Estimates from a network trained on simulations for possibly hypothetical materials

ML-r²SCAN with HSE06 band edges predicts that Mo in contact with AlGaN$_2$ (000$\bar{1}$) (remark: this method failed a lab check) has an electron barrier of 1.9 eV.
ML-r²SCAN with HSE06 band edges predicts that Hf3Rh5 on CdTe(001) (remark: this method failed a lab check) has an electron barrier of 0.5 eV.
ML-r²SCAN with HSE06 band edges gives ZrZn$_2$ in contact with InAlAs$_2$ (110) (remark: this method failed a lab check) an electron barrier of 0.4 eV.
ML-r²SCAN with HSE06 band edges predicts that BeCu in contact with GaN (000$\bar{1}$) (remark: this method failed a lab check) has an electron barrier of 1.2 eV.